Approximate values from a learned model for materials that may not exist (not first-principles results)

the interface between Cu$_{3}$Ca and amorphous Al$_{2}$O$_{3}$, with 4.5 O/nm² at the interface was studied in ML-r2SCAN (remark: a learned potential made the glass; this method failed a lab check), where its eWF equals 3.83 eV.
Within ML-r2SCAN, the interface between crystalline V$_{3}$NbC$_{4}$ and amorphous ZrO$_{2}$ (remark: a learned potential made the glass; this method failed a lab check) is found to have an eWF of 4.22 eV.
Within ML-r2SCAN, VMo on amorphous HfO2 (remark: a learned potential made the glass; this method failed a lab check) is found to have an eWF of 3.81 eV.
V3W on amorphous ZrO2 with 2 O/nm² between them was studied in ML-r2SCAN (remark: a learned potential made the glass; this method failed a lab check), where its eWF equals 3.89 eV.
the interface between Ag$_{3}$Mo and amorphous HfO$_{2}$, with 4.5 O/nm² at the interface was studied in ML-r2SCAN (remark: a learned potential made the glass; this method failed a lab check), where its eWF equals 5.05 eV.
Within ML-r2SCAN, crystalline WZrN2 on amorphous ZrO2 (remark: a learned potential made the glass; this method failed a lab check) is found to have an eWF of 4.16 eV.
the interface between largely disordered Mg and amorphous Al$_{2}$O$_{3}$, with 7 O/nm² at the interface was studied in ML-r2SCAN (remark: a learned potential made the glass; this method failed a lab check), where its eWF equals 3.08 eV.
Within ML-r2SCAN, the interface between Ta$_{3}$Ba and amorphous Al$_{2}$O$_{3}$ (remark: a learned potential made the glass; this method failed a lab check) is found to have an eWF of 3.27 eV.
crystalline AlMo on amorphous ZrO2 with 2 O/nm² between them was studied in ML-r2SCAN (remark: a learned potential made the glass; this method failed a lab check), where its eWF equals 3.84 eV.
Hf3Cd on amorphous SiO2 was studied in ML-r2SCAN (remark: a learned potential made the glass; this method failed a lab check), where its eWF equals 3.71 eV.
the interface between IrV and amorphous HfO$_{2}$ was studied in ML-r2SCAN (remark: a learned potential made the glass; this method failed a lab check), where its eWF equals 4.17 eV.
the interface between crystalline WZr and amorphous Al$_{2}$O$_{3}$ was studied in ML-r2SCAN (remark: a learned potential made the glass; this method failed a lab check), where its eWF equals 3.77 eV.
the interface between OsTa and amorphous HfO$_{2}$ was studied in ML-r2SCAN (remark: a learned potential made the glass; this method failed a lab check), where its eWF equals 3.91 eV.
Within ML-r2SCAN, the interface between crystalline Hf$_{3}$NbC$_{4}$ and amorphous ZrO$_{2}$, with 4.5 O/nm² at the interface (remark: a learned potential made the glass; this method failed a lab check) is found to have an eWF of 3.52 eV.
Within ML-r2SCAN, the interface between Pb$_{3}$Co and amorphous SiO$_{2}$ (remark: a learned potential made the glass; this method failed a lab check) is found to have an eWF of 3.93 eV.
Within ML-r2SCAN, the interface between Co$_{3}$Zn and amorphous SiO$_{2}$ (remark: a learned potential made the glass; this method failed a lab check) is found to have an eWF of 4.01 eV.
Within ML-r2SCAN, ScRu on amorphous Al2O3 (remark: a learned potential made the glass; this method failed a lab check) is found to have an eWF of 3.60 eV.
ReRu on amorphous SiO2 was studied in ML-r2SCAN (remark: a learned potential made the glass; this method failed a lab check), where its eWF equals 4.30 eV.
crystalline AuTi on amorphous ZrO2 with 7 O/nm² between them was studied in ML-r2SCAN (remark: a learned potential made the glass; this method failed a lab check), where its eWF equals 4.06 eV.
Within ML-r2SCAN, the interface between crystalline Hf$_{3}$YC$_{4}$ and amorphous HfO$_{2}$, with 2 O/nm² at the interface (remark: a learned potential made the glass; this method failed a lab check) is found to have an eWF of 3.43 eV.
Within ML-r2SCAN, the interface between largely disordered OsZn and amorphous ZrO$_{2}$ (remark: a learned potential made the glass; this method failed a lab check) is found to have an eWF of 4.15 eV.
CaMg on amorphous ZrO2 was studied in ML-r2SCAN (remark: a learned potential made the glass; this method failed a lab check), where its eWF equals 3.52 eV.
Within ML-r2SCAN, the interface between Mo$_{3}$Zr and amorphous Al$_{2}$O$_{3}$ (remark: a learned potential made the glass; this method failed a lab check) is found to have an eWF of 3.82 eV.
the interface between crystalline RuZn and amorphous HfSiO$_{4}$, with 4.5 O/nm² at the interface was studied in ML-r2SCAN (remark: a learned potential made the glass; this method failed a lab check), where its eWF equals 5.38 eV.
the interface between AlMo and amorphous HfO$_{2}$ was studied in ML-r2SCAN (remark: a learned potential made the glass; this method failed a lab check), where its eWF equals 3.59 eV.
the interface between Cr$_{3}$Co and amorphous HfSiO$_{4}$ was studied in ML-r2SCAN (remark: a learned potential made the glass; this method failed a lab check), where its eWF equals 4.26 eV.
largely disordered Hf3Pd on amorphous HfO2 with 4.5 O/nm² between them was studied in ML-r2SCAN (remark: a learned potential made the glass; this method failed a lab check), where its eWF equals 3.56 eV.
Within ML-r2SCAN, the interface between Sc$_{3}$Mo and amorphous ZrO$_{2}$, with 4.5 O/nm² at the interface (remark: a learned potential made the glass; this method failed a lab check) is found to have an eWF of 3.50 eV.
the interface between crystalline Pt$_{3}$Ru and amorphous HfSiO$_{4}$, with 4.5 O/nm² at the interface was studied in ML-r2SCAN (remark: a learned potential made the glass; this method failed a lab check), where its eWF equals 6.17 eV.
Within ML-r2SCAN, the interface between Si$_{3}$W and amorphous Al$_{2}$O$_{3}$ (remark: a learned potential made the glass; this method failed a lab check) is found to have an eWF of 4.13 eV.
the interface between Cu$_{3}$Ir and amorphous SiO$_{2}$ was studied in ML-r2SCAN (remark: a learned potential made the glass; this method failed a lab check), where its eWF equals 4.13 eV.
the interface between crystalline Zr$_{3}$HfN$_{4}$ and amorphous Al$_{2}$O$_{3}$ was studied in ML-r2SCAN (remark: a learned potential made the glass; this method failed a lab check), where its eWF equals 4.02 eV.